Machine-learning estimates, not calculations

surrogate r2SCAN+rVV10 gives Al (111)/LaInO₃ (001) (orthorhombic perovskite type) (remark: this method failed a lab check: a work of adhesion's change between two substrates) a work of separation (WoS) of 1.73 J m-2.
surrogate r2SCAN+rVV10 gives Hf (0001)/ReB₂ (112̄0) (rhenium diboride type) (remark: this method has passed no lab check, and failed one on pairs that react) a work of separation (WoS) of 5.36 J m-2.